Rough figures, taken from calculations and perturbed at random

crystal	system	functional	remark	transition level above valence band (+1/-1) [eV]
monoclinic HfO2	Ba_Hf-H_i pair	approximate HSE06	the host may rearrange around Ba_Hf–H_i(+1)	1.38